Estimates for ideal, clean interfaces

- HoRh(100) on tetragonal BaTiO₃(110): ML-predicted r2SCAN+rVV10 (remark: this method failed a lab check: work of separation) separation work 2.1 J m-2
- Co₂Al₉(101) on Mo₃Ga(111): ML-predicted r2SCAN+rVV10 separation work 4.31 J m-2
- P63/mcm Hf5Si3(10-10) on Fd-3m LaPt2(110): ML-predicted r2SCAN+rVV10 separation work 4.29 J m-2
- HoAs(100) on TiAl(110): ML-predicted r2SCAN+rVV10 separation work 2.17 J m-2
- Pm-3m ScPt(110) on R-3m RbHoSe2(10-14): ML-predicted r2SCAN+rVV10 (remark: this method failed a lab check: work of separation) separation work 1.06 J m-2
- Zr₂Ni(110) on Zr₃AlN(010): ML-predicted r2SCAN+rVV10 separation work 3.74 J m-2
- Fm-3m InTe(100) on Fm-3m ZrO2(111): ML-predicted r2SCAN+rVV10 (remark: this method failed a lab check: work of separation) separation work 0.44 J m-2
- P-3m1 ZrTe2(0001) on P63/m Ti3Se4(10-10): ML-predicted r2SCAN+rVV10 separation work 0.88 J m-2
- Fm-3m NiSi2(111) on I-42d CuInSe2(101): ML-predicted r2SCAN+rVV10 (remark: this method failed a lab check: work of separation) separation work 1.06 J m-2
- Cu₃Ge(001) on NdSe(100): ML-predicted r2SCAN+rVV10 separation work 1.61 J m-2
- AgLaOS(001) on LaAsTe(001): ML-predicted r2SCAN+rVV10 separation work 1.6 J m-2
- Al₅C₃N(0001) on LiF(100): ML-predicted r2SCAN+rVV10 separation work 0.59 J m-2
- In(001) on V₃B₄(001): ML-predicted r2SCAN+rVV10 separation work 3.1 J m-2
- Al(001) on Ta3N5(110) (pseudobrookite structure): ML-predicted r2SCAN+rVV10 (remark: this method failed its lab check) ideal work of separation (W_sep) 1.38 J m-2
- NiB(110) on PdAs₂(110): ML-predicted r2SCAN+rVV10 separation work 2.15 J m-2
- ZrGe₂(010) on NiSi₃P₄(100): ML-predicted r2SCAN+rVV10 (remark: this method failed a lab check: work of separation) separation work 2.31 J m-2
- cubic CdSe(100) on Sr₂ZnN₂(001): ML-predicted r2SCAN+rVV10 separation work 0.84 J m-2